Values estimated by a neural network for materials that may not exist

When MgNiAl2 in Pnma is calculated with ML-r²SCAN, the E_form is -0.33 eV/atom. When a cubic La2Hf2O7(110)/trigonal BaZnO2(0001) heterostructure is calculated with ML-r²SCAN+rVV10 with HSE06 band edges, the valence band offset (film relative to the substrate) is -0.54 eV. When ScCo5 in F-43m is calculated with ML-r²SCAN, the bulk elastic modulus is 163 GPa. We ran ML-r²SCAN on Co3Ge9As6WN12 in R3 and found that its E_form is -0.01 eV/atom. We ran ML-r²SCAN+rVV10 on GeAt2 in P63mc and found that its E_form is -0.14 eV/atom. When Al0.73Si0.14Ca0.13O1.02N0.32 glass is calculated with ML-r²SCAN with HSE06's shift (remark: a learned potential made the glass; this method failed a lab check), the predicted Tauc gap is 4.96 eV. We ran ML-HSE06 + spin-orbit coupling on the Zn0.5Cd0.5Se0.9375Te0.0625/GaAs1−xSbx (x = 0.9375) heterojunction (substrate: GaSb(001)) (remark: this method failed a lab check) and found that its valence band offset (first layer relative to the second layer) is -1.23 eV. When Fm-3m SrF2(110) on Pnma SrHfO3(010) is calculated with ML-r²SCAN+rVV10 with HSE06 band edges, the valence band offset (film relative to the substrate) is -2.95 eV. When Ta2O5–ZrO2–HfO2 glass (81.8 mol% Ta2O5, 9.1 mol% ZrO2, 9.1 mol% HfO2) is calculated with ML-r²SCAN (remark: a learned potential made the glass), the dielectric constant κ (static) is 19.3. We ran ML-DD-r²SCANH with spin-orbit coupling on Zn7SbTeO3F17 in R-3c and found that its predicted bandgap is 6.14 eV. When Sr6MgTa4MnO18 in P-1 is calculated with ML-r²SCAN+U, the conduction-band effective mass is 1.34 m_e. We ran ML-r²SCAN+rVV10 on Pt3Sn(111) on fluorite-structured CoSi2(110) (remark: this method failed a lab check) and found that its W_sep is 3.42 J/m². We ran ML-r²SCAN on Zr2IrGa2(001) surface in P4/mnc and found that its workfunction is 3.97 eV. We ran ML-r²SCAN+rVV10 on single-layer Bi2Te3 in contact with Ag(111) and found that its rigid work of separation is 0.80 J/m². When Cu2CdSnAs2Se2 in C2 is calculated with ML-HSE06, the predicted bandgap is 0.00 eV. When a monoclinic MoO2(010)/cubic BaMoO3(111) stack is calculated with ML-r²SCAN+rVV10 (remark: this method failed a lab check), the W_sep is 2.87 J/m². When In0.3125Al0.5Ga0.1875N/In0.25Al0.75N on In0.1875Ga0.8125N(0001) is calculated with ML-HSE06 + spin-orbit coupling (remark: this method failed a lab check), the conduction band offset (second layer relative to the first layer) is 0.42 eV. When La2BiF11 in Ibam is calculated with ML-r²SCAN, averaged at 300 K, over all directions, the average effective mass of holes is 11.4 m_e. We ran ML-r²SCAN+rVV10 on the (11-22) face of thorium oxycarbonate (ThO(CO3)) in P-62c and found that its surface energy γ is 1.04 J/m². We ran ML-r²SCAN on the (01-12) surface of Hf6ON in R-3 and found that its workfunction is 3.51 eV. We ran ML-RPBE on LaNi6Al6(107) surface in Immm and found that its E_ads(C) from RPBE is 1.99 eV. When SrBaBN2Cl in P21/m is calculated with ML-r²SCAN, the bulk elastic modulus is 46.8 GPa. When the V3Sn/CdSe(000-1) interface is calculated with ML-r²SCAN, the interfacial energy per unit area (γ_int) is 0.43 J/m². When ZrO2–Al2O3 glass (74.2 mol% ZrO2, 25.8 mol% Al2O3) is calculated with ML-r²SCAN+rVV10 (remark: a learned potential made the glass), the density ρ is 4.71 g/cc. We ran ML-r²SCAN+rVV10 with HSE06 band edges on Sb on Se's site in BaAg2GeSe4 in I222 (in the growth that favours it most) (remark: further charges may be stable) and found that its midgap formation energy is 1.20 eV. We ran ML-r²SCAN+rVV10 on FrVAg2Os2O12 in P21 and found that its predicted bandgap is 0.87 eV. We ran ML-r²SCAN+rVV10 with HSE06 band edges on single-layer SnS2 in contact with TaSe2 (remark: this method failed a lab check) and found that its Schottky barrier Φ_n is 0.65 eV. When HfO2–Y2O3–ZrO2 glass (60.7 mol% HfO2, 19 mol% Y2O3, 20.2 mol% ZrO2) is calculated with ML-r²SCAN+rVV10 (remark: a learned potential made the glass), the density ρ is 7.49 g/cc. We ran ML-r²SCAN on BaCa2RhO6 in P21/c and found that its G is 40.9 GPa. We ran ML-r²SCAN on a crystalline MoAlC2/a-Al2O3 gate stack (remark: a learned potential made the glass; this method failed a lab check) and found that its effective work function is 3.76 eV. We ran ML-r²SCAN+rVV10 with HSE06 band edges on single-layer ZrSe2 in contact with Ni(111) (remark: this method failed a lab check) and found that its Schottky barrier Φ_n is 0.30 eV. When P-6m2 WC(10-10) on Pm-3m LaAlO3(100), fit 2 is calculated with ML-r²SCAN+rVV10 with HSE06 band edges (remark: this method failed a lab check), the Schottky barrier Φ_n is 1.83 eV.